Estimates for ideal, clean interfaces

ε-Cu<sub>15</sub>Si<sub>4</sub>(110) grown on cubic ThO<sub>2</sub>(110) by estimated r2SCAN+rVV10 (remark: this method failed a lab check: work of separation) → work of separation 1.25 J/m²